Estimates, from a fitted model

For each compound: ML-estimated atomic volume [Å³ per atom]; ML-estimated thermal conductivity k [W/(m K)]
W2ZnY2O12 is 12.4 2.08
Tb2OSi is 19.4 7.7
LaTa0.05Nb6.95O19 (space group P321, no. 150) is 12.6 1.64
KTl2 is 33 10.7
Nd3WI3O6 is 19.9 1.26
NaHoCdTe3 is 31 0.83
Ba5Hf2O9 is 17.5 1.98
FeH2C4N4 (space group C2/c, no. 15) is 13.7 3.39
Sn2NaBF8 is 15.5 0.84
Sr2Ca2Bi2O0.97F0.03 is 28 1.03
Pd2Zr is 16.8 17.7
Sr3CsAg6C5F29 is 14.5 0.50
Cu0.96Al0.25In0.75Te2 is 29 2.50
RhV2SF6 is 12.9 2.18
V4Cu3LaS12 is 17.6 1.19
SnCuLi (space group P6_3mc, no. 186) is 17.0 50.1